Values estimated by a neural network for real and hypothetical materials:

We ran ML-r2SCAN on Ta4SiPN2 (P-6m2) and found that its elastic stiffness constant C12 is 176 GPa.
We ran ML-r²SCAN+rVV10 on BaCsAt₃ (No. 221) and found that its elastic stiffness constant C12 is 6 GPa.